Surrogate-model predictions

[ML-predicted HSE06] alpha-CaF2, complex of an extra, interstitial Cl atom and a F interstitial: binding energy (positive if they attract) (Fermi level at mid-gap) = 0.09 eV